Machine-learning estimates, not calculations

Task: estimate the surrogate r²SCAN+rVV10 result for P-3m1 MgI<sub>2</sub> (0001)/Fm-3m LiI (100).
Answer: W<sub>sep</sub> 0.16 J m⁻²

Q: What does surrogate r²SCAN+rVV10 give for I4<sub>1</sub>md TaAs (103)/Fm-3m LaMg<sub>3</sub> (110)?
A: The W<sub>sep</sub> is 2.18 J m⁻².